Y3Ru2Zn9 (Immm) by ML-r2SCAN → predicted bandgap energy 0.0 eV